SbUSe4 (P2/m) was studied in ML-HSE06, where its predicted band gap equals 1.11 eV.